Estimates, from a fitted model

At ambient conditions the ML-estimated E_g of ZnAl1.2La0.8O4 is 4.8 eV.
At ambient conditions the ML-estimated E_g of SiP2PdO6 is 4.9 eV.